Formula  Space group  System  Theory  Energy of formation [eV]
Al4Cr5Se12  P2/m  neutral Cr vacancy, Cr-rich  ML-r2SCAN  0.53
FePt  P4/mmm  neutral missing platinum atom, Pt-rich regime  ML-r2SCAN  2.24
SrHgS2  I-4m2  neutral S vacancy, S-rich  ML-r2SCAN+rVV10  1.49
CrSi2-type Ge2Nb  -  neutral missing niobium atom, Nb-rich regime  ML-r2SCAN  2.80
Ni2Sn  Fm-3m  neutral missing nickel atom, Ni-rich regime  ML-r2SCAN  0.26
Bi3O9Sr2  P21  neutral missing strontium atom, Sr-rich regime  ML-r2SCAN+U  9.27
La3Pd  Pm-3m  neutral missing lanthanum atom, La-rich regime  ML-r2SCAN  1.25
Ba6Ni2Pt  Immm  neutral missing nickel atom, Ni-rich regime  ML-r2SCAN  -0.06
Zr2Sc6TiTe3S6  Immm  neutral Te vacancy, Te-rich  ML-r2SCAN  2.96
BiSmTe3  R3m  neutral missing tellurium atom, Te-rich regime  ML-r2SCAN+rVV10  2.13
SrAgAs  I41md  neutral As vacancy, As-rich  ML-r2SCAN+rVV10  2.89
AuRu2Ta  P4/mmm  neutral missing tantalum atom, Ta-rich regime  ML-r2SCAN  3.98
CdMg2Te3  C2/m  neutral missing tellurium atom, Te-rich regime  ML-r2SCAN+rVV10  2.54
C5Fe6Nb7Zn  P4/mbm  neutral missing iron atom, Fe-rich regime  ML-r2SCAN  1.23
Mg8O9V  P-31m  neutral missing vanadium atom, V-rich regime  ML-r2SCAN  1.02
P4Sn  P21/c  neutral missing tin atom, Sn-rich regime  ML-r2SCAN  0.68